Surrogate-model predictions

Within ML-estimated HSE06 hybrid DFT, carbon replacing aluminum neighboring boron replacing aluminum in α-alumina (space group R-3c) is found to have a binding energy (positive if they attract) (B_Al(-2) + C_Al(-3) → B_Al–C_Al(-5)) of 1.96 eV. Within surrogate r2SCAN meta-GGA, tantalum diffusing interstitially in β-gallium oxide (4+ charge state) is found to have a migration barrier of 1.39 eV. Within surrogate HSE06 hybrid DFT, a manganese interstitial neighboring a hydrogen interstitial in rutile germanium dioxide (remark: shallow levels aren't counted) is found to have a transition level above valence band (+2/+1) of 2.84 eV. A carbon vacancy neighboring bismuth replacing silicon in beta-silicon carbide was studied in ML-estimated HSE06 hybrid DFT, where its binding energy (positive if they attract) (Bi_Si(+1) + v_C(0) → Bi_Si–v_C(+1)) equals 2.09 eV. A vanadium interstitial neighboring silver replacing scandium in cubic scandium oxide was studied in ML-predicted HSE06 hybrid DFT (remark: shallow levels aren't counted), where its transition level above valence band (-2/-3) equals 5.67 eV. Within ML-predicted HSE06 hybrid DFT, yttrium replacing zirconium neighboring nitrogen replacing oxygen in HZO (space group Pc) (an ordered alloy) (remark: shallow levels aren't counted) is found to have a transition level above valence band (+2/+1) of 1.85 eV. Palladium diffusing interstitially in zinc-blende cadmium telluride (neutral charge state) was studied in ML-predicted r2SCAN meta-GGA, where its migration barrier equals 0.47 eV. An iron interstitial neighboring arsenic replacing nitrogen in alpha-gallium nitride was studied in ML-predicted HSE06 hybrid DFT, where its binding energy (positive if they attract) (As_N(0) + Fe_i(+2) → As_N–Fe_i(+2)) equals 0.5 eV. Within ML-r2SCAN meta-GGA, Re migration by the vacancy mechanism in Ir (space group Fm-3m) (fcc, on Ir's site, paired with a vacancy of Ir) is found to have a migration barrier of 2.59 eV. A lithium interstitial neighboring zirconium replacing gallium in zinc-blende gallium phosphide (space group F-43m) was studied in surrogate HSE06 hybrid DFT, where its binding energy (positive if they attract) (between neutral defects) equals 0.78 eV. Within ML-estimated HSE06 hybrid DFT, titanium replacing indium neighboring rhenium replacing indium in zinc-blende indium phosphide is found to have a binding energy (positive if they attract) (Re_In(0) + Ti_In(0) → Re_In–Ti_In(0)) of 0.13 eV. Within ML-HSE06 hybrid DFT, selenium replacing oxygen neighboring a gallium-on-zinc antisite defect in IGZO (space group P2/m) (an ordered alloy) is found to have a binding energy (positive if they attract) (Ga_Zn(+1) + Se_O(+2) → Ga_Zn–Se_O(+3)) of -0.93 eV. Phosphorus replacing oxygen neighboring aluminum replacing zinc in wurtzite zinc oxide (space group P6<sub>3</sub>mc) was studied in ML-predicted HSE06 hybrid DFT, where its binding energy (positive if they attract) (Al_Zn(+1) + P_O(+1) → Al_Zn–P_O(+2)) equals -0.7 eV. Calcium replacing silicon neighboring carbon replacing silicon in beta-silicon nitride (space group P6<sub>3</sub>/m) was studied in surrogate HSE06 hybrid DFT (remark: shallow levels aren't counted), where its transition level above valence band (+1/0) equals 0.64 eV. Within estimated HSE06 hybrid DFT, lanthanum replacing hafnium neighboring iron replacing hafnium in ferroelectric orthorhombic hafnium oxide (remark: shallow levels aren't counted) is found to have a transition level above valence band (0/-1) of 1.08 eV. Within surrogate HSE06 hybrid DFT, molybdenum replacing tungsten neighboring molybdenum replacing tungsten in 2H-tungsten diselenide is found to have a binding energy (positive if they attract) (Fermi level at the valence band's top) of -0.16 eV.